# Values estimated by a neural network for known or invented materials (not calculations)

- a-Ta$_2$O$_5$-BaO (34.2 mol% Ta$_2$O$_5$, balance BaO): ML-r2SCAN+rVV10 (remark: a learned potential made the glass) formation energy -3.22 eV/atom
- a-Al$_2$O$_3$-Y$_2$O$_3$-Ta$_2$O$_5$-La$_2$O$_3$ (21 mol% Y$_2$O$_3$, 20 mol% Ta$_2$O$_5$ and 6 mol% La$_2$O$_3$, balance Al$_2$O$_3$): ML-r2SCAN+rVV10 (remark: a learned potential made the glass) formation energy -3.37 eV/atom
- a-As$_{15}$Ge$_{20}$S$_8$Te$_{57}$: ML-r2SCAN+rVV10 (remark: a learned potential made the glass) formation energy 0.05 eV/atom
- a-Bi$_{49}$Se$_{39}$Zn$_{12}$: ML-r2SCAN+rVV10 (remark: a learned potential made the glass) formation energy -0.23 eV/atom
- amorphous Sb20Te39Sn41: ML-r2SCAN+rVV10 (remark: a learned potential made the glass) formation energy -0.03 eV/atom
- a-ZnO-SnO$_2$-WO$_3$ (43 mol% SnO$_2$ and 14 mol% WO$_3$, balance ZnO): ML-r2SCAN+rVV10 (remark: a learned potential made the glass) formation energy -1.80 eV/atom
- a-Ge$_{13}$Se$_{65}$Si$_{22}$: ML-r2SCAN+rVV10 (remark: a learned potential made the glass) formation energy -0.32 eV/atom
- amorphous Si60Ba31Sr9 oxide: ML-r2SCAN+rVV10 (remark: a learned potential made the glass) formation energy -3.16 eV/atom